Output of a DFT surrogate for possibly hypothetical materials (not first-principles results):

Formula	Space group	System	Method	Remark	Result
amorphous As₀.₆₁Ge₀.₃₉	-	-	ML-r2SCAN with HSE06's shift	a learned potential made the glass; this method failed a lab check	estimated Tauc gap 0.63 eV
monolayer Bi2Se3 on Ti3C2Cl2	-	-	ML-r2SCAN+rVV10 with HSE06 band edges	this method failed a lab check	n-type barrier height -0.62 eV
SiFe₂(TiO₄)₂(OH)₂ (201̄)	C2/m	from the bulk band edges	ML-r2SCAN+U	-	ionization potential (IP) 7.63 eV
SrCuPS₄	P4̄b2	-	ML-r2SCAN+rVV10	without LO-TO splitting	highest optical phonon frequency at Γ 553 cm⁻¹
intermetallic CeAuSn	P6₃mc	-	ML-r2SCAN	-	shear modulus 39.8 GPa
Mg₂GeSe₄ (102)	I4̄	-	ML-r2SCAN+rVV10	-	ionization potential (IP) 5.94 eV
Cr(100)–1L ZrS₂ interface	-	-	ML-r2SCAN+rVV10 with HSE06 band edges	this method failed a lab check	n-type barrier height 0.74 eV
Ta₂TiMn₂CrGa₂	F4̄3m	-	ML-r2SCAN	-	electrical resistivity at 300 K 56 uOhm cm